Machine-learning estimates (not simulated directly):

Within ML-r²SCAN, LaCu5Al7 (Imm2, no. 44) is found to have a ΔHf of -0.34 eV per atom.

Ca3Mg4Ag4 (Immm) was studied in ML-r²SCAN, where its plasma frequency equals 4.83 eV.